Surrogate-model predictions

rhombohedral RbSmO$_2$ (10-14)/cubic CsCl (100) interface by ML-predicted r2SCAN+rVV10 → W$_{sep}$ 0.36 J m-2
Fm-3m AcH2(110) on Pm-3m TmMg(100) by ML-predicted r2SCAN+rVV10 → W$_{sep}$ 1.57 J m-2
hexagonal Be (10-11)/trigonal Ge$_2$As$_2$Te$_5$ (0001) interface by ML-predicted r2SCAN+rVV10 (remark: this method failed a lab check: work of separation) → W$_{sep}$ 1.07 J m-2
cubic LaB$_6$ (111)/kagome CoSn (0001) interface by ML-predicted r2SCAN+rVV10 → W$_{sep}$ 2.66 J m-2
hexagonal Pd$_2$Si (10-10)/rhombohedral RbErS$_2$ (10-14) interface by ML-predicted r2SCAN+rVV10 (remark: this method failed a lab check: work of separation) → W$_{sep}$ 0.94 J m-2
bcc Cs (111)/C15 YNi$_2$ (111) interface by ML-predicted r2SCAN+rVV10 → W$_{sep}$ 0.79 J m-2
tetragonal CuAu (001)/tetragonal BaCu$_2$O$_2$ (101) interface by ML-predicted r2SCAN+rVV10 (remark: this method failed a lab check: work of separation) → W$_{sep}$ 1.38 J m-2
fcc Rh (100)/monoclinic Co$_2$Al$_9$ (001) interface by ML-predicted r2SCAN+rVV10 → W$_{sep}$ 5.51 J m-2
Pm-3m ZrIr3(110) on P213 RuSi(110) by ML-predicted r2SCAN+rVV10 (remark: this method failed a lab check: work of separation) → W$_{sep}$ 5.06 J m-2
cubic CeO$_2$ (110)/tetragonal Ba$_4$Sb$_2$O (101) interface by ML-predicted r2SCAN+rVV10 → W$_{sep}$ 0.98 J m-2
hexagonal SrAg$_5$ (0001)/tetragonal PrOBr (001) interface by ML-predicted r2SCAN+rVV10 (remark: this method failed a lab check: work of separation) → W$_{sep}$ 0.4 J m-2
trigonal TiSe$_2$ (0001)/orthorhombic NiSi (111) interface by ML-predicted r2SCAN+rVV10 → W$_{sep}$ 1.28 J m-2